However they are worded, all statements below give machine-learned estimates of the named method's results, not calculations or measurements. Some random noise has been added.

If estimated HSE is used for Ru on Si's site next to interstitial Mo in diamond cubic Si (Fd-3m), the resulting binding energy of the complex (isolated defects minus complex) for neutral defects is 2.01 eV.
The estimated HSE value of the pair binding energy (positive if bound) for neutral defects for ruthenium in an interstitial position paired with a substitutional yttrium impurity in α-Ge is 2.43 eV.
Our estimated HSE estimate of the pairing energy (positive if bound) for neutral defects for In on Si's site next to interstitial Cr in diamond cubic Si (Fd-3m) is 1.23 eV.
The stepwise interstitial binding energy obtained with estimated HSE for a vacancy whose nearest neighbours include three Be in Si with an extra F atom between lattice sites attached (remark: all defects neutral) is 3.7 eV.
System: interstitial Al next to interstitial O in zinc-blende SiGe (F-43m, an ordered alloy); functional: estimated HSE; binding energy Eb for neutral pair from neutral constituents (energy cost of separating the pair): 0.9 eV.
Turning to Te on Si's site next to interstitial Ta in diamond cubic Si (Fd-3m), the estimated HSE binding energy (positive if they attract) (between neutral defects) amounts to 0.8 eV.
Estimated HSE predicts the binding energy (positive if they attract) (between neutral defects) for a lithium substitutional on silicon adjacent to a zirconium substitutional on germanium (LiSi–ZrGe) in zinc-blende Si$_{0.5}$Ge$_{0.5}$ (atomically ordered alloy) to be about 2.5 eV.
In the estimated HSE description of Al on Ge's site next to Si on Ge's site in diamond-cubic Ge (Fd-3m), the pair binding energy for neutral defects (positive means attraction) is -0.21 eV.
For a gold–cobalt defect pair (Au_i–Co_Si) in zinc-blende SiGe (F-43m, an ordered alloy), we find the estimated HSE binding energy (positive if they attract) (between neutral defects) to be 2.2 eV.
Next is the dopant-decorated vacancy In3V in Ge after capturing an extra Ag atom between lattice sites, where estimated HSE puts the sequential binding energy (energy with which the preformed neutral cluster holds one further neutral interstitial) at 2.2 eV.
When Si containing an extra Zr atom between lattice sites attached to a vacancy with one Te on neighbouring lattice sites is treated with estimated HSE, the capture energy (drop in energy on adding one neutral interstitial to the neutral cluster) is 3.1 eV.
Result for the Ruᵢ–Coᵢ center in diamond cubic Si (#227), estimated HSE level, binding energy for neutral pair from neutral constituents (positive if bound): about 1.01 eV.
Note that the estimated HSE binding energy Eb for neutral defects (> 0 is attractive) for the Nb–Zn complex (Nb_Si–Zn_i) in zincblende Si0.5Ge0.5 (ordered alloy) is about 2.7 eV.
Applied to a substitutional Bi atom paired with a substitutional Y atom in Si, estimated HSE gives the binding energy Eb for neutral pair from neutral constituents (positive if bound) as 2.06 eV.
The estimated HSE number for the association energy for neutral defects (isolated defects minus complex) of P on Ge's site next to interstitial Cu in zinc-blende SiGe (F-43m, an ordered alloy) is 0.3 eV.
Estimated HSE predicts the binding energy (positive if they attract) (between neutral defects) for Al on Ge's site next to interstitial Au in diamond-cubic Ge (Fd-3m) to be about 0.8 eV.
